# Learned estimates of DFT results for possibly hypothetical materials

We ran ML-r2SCAN on Hf3SiC [Cmcm] and found that its reflectance at a wavelength of 650 nm is 44.8 %.